Learned estimates of DFT results for real and hypothetical materials (not first-principles results):

With ML-r2SCAN, we obtain for Ba6RhS (#148) an average sound speed v_avg of 1.49 km s⁻¹.